Estimates for ideal, clean interfaces

Formula	Functional	Remark	Work of separation [J/m2]
PdCoO2 (0001)/trigonal SiO2 (01-11) interface	ML-r²SCAN+rVV10	this method failed a lab check: work of separation	2.62